| formula | method | remark | predicted Tauc gap [eV] |
|---|---|---|---|
| amorphous Si93Ni7 oxide | ML-r²SCAN with HSE06's shift | a learned potential made the glass; this method failed a lab check | 6.21 |
| amorphous B85Bi15 oxide | ML-r²SCAN with HSE06's shift | a learned potential made the glass; this method failed a lab check | 5.09 |
| amorphous Hf0.64Te0.26Zr0.1O0.8N0.8 | ML-r²SCAN with HSE06's shift | a learned potential made the glass; this method failed a lab check | 2.84 |
| amorphous Ta50Sb26W24 oxide | ML-r²SCAN with HSE06's shift | a learned potential made the glass; this method failed a lab check | 4.21 |
| amorphous Sn71Ba19Zn10 oxide | ML-r²SCAN with HSE06's shift | a learned potential made the glass; this method failed a lab check | 2.58 |
| amorphous Bi2O3 | ML-r²SCAN with HSE06's shift | a learned potential made the glass; this method failed a lab check | 2.91 |
| amorphous 77TiO2–16TeO2–7La2O3 (mol%) | ML-r²SCAN with HSE06's shift | a learned potential made the glass; this method failed a lab check | 3.86 |
| amorphous Bi55Cu28Ge17 oxide | ML-r²SCAN with HSE06's shift | a learned potential made the glass; this method failed a lab check | 3.32 |
| amorphous Sn22Lu16Se62 | ML-r²SCAN with HSE06's shift | a learned potential made the glass; this method failed a lab check | 1.37 |
| amorphous Zr0.68Si0.27Ge0.05O0.979N0.68 | ML-r²SCAN with HSE06's shift | a learned potential made the glass; this method failed a lab check | 3.47 |
| amorphous Ga43Ge16S41 | ML-r²SCAN with HSE06's shift | a learned potential made the glass; this method failed a lab check | 1.22 |
| amorphous 63SiO2–23.5Al2O3–13.6WO3 (mol%) | ML-r²SCAN with HSE06's shift | a learned potential made the glass; this method failed a lab check | 4.82 |
| amorphous Si45Se49Ge6 | ML-r²SCAN with HSE06's shift | a learned potential made the glass; this method failed a lab check | 1.87 |
| amorphous In26Se74 | ML-r²SCAN with HSE06's shift | a learned potential made the glass; this method failed a lab check | 1.30 |
| amorphous 24.2Al2O3–38.5TiO2–37.3HfO2 (mol%) | ML-r²SCAN with HSE06's shift | a learned potential made the glass; this method failed a lab check | 4.31 |
| amorphous 70HfO2–21SrO–9SiO2 (mol%) | ML-r²SCAN with HSE06's shift | a learned potential made the glass; this method failed a lab check | 5.62 |